Estimated by a model fitted to DFT

Within surrogate r2SCAN+rVV10, the Pd(111)/Y₂Si₂O₇(110) interface (remark: this method failed a lab check: a work of adhesion's change between two substrates) is found to have an interfacial cleavage energy of 1.1 J m⁻².
the NiB(010) (Cmcm)/OsSb₂(010) (Pnnm) interface was studied in surrogate r2SCAN+rVV10 (remark: this method failed a lab check: work of separation), where its work of separation (WoS) equals 1.48 J m⁻².
Within surrogate r2SCAN+rVV10, the WSi₂(101) (I4/mmm)/SrPd₅(10-10) (P6/mmm) interface is found to have a work of separation (WoS) of 3.96 J m⁻².
Within surrogate r2SCAN+rVV10, the Pd(100) (Fm-3m)/PrOBr(001) (P4/nmm) interface (remark: this method failed a lab check: work of separation) is found to have a work of separation (WoS) of 0.71 J m⁻².
Within surrogate r2SCAN+rVV10, I4/mmm Ba2PbO4(001) on P63mc BeO(10-10) is found to have a work of separation (WoS) of 1.41 J m⁻².
Within surrogate r2SCAN+rVV10, the K₂Se₃(010) (Cmc2₁)/HfZrO₄(001) (P-1) [baddeleyite (001)] interface is found to have a work of separation (WoS) of 0.67 J m⁻².
Within surrogate r2SCAN+rVV10, the VTc(100) (Pm-3m)/Cu(100) (Fm-3m) interface is found to have a work of separation (WoS) of 3.46 J m⁻².
Within surrogate r2SCAN+rVV10, the YPd₃(100) (Pm-3m)/Co₂FeAl(111) (Fm-3m) interface is found to have a work of separation (WoS) of 3.29 J m⁻².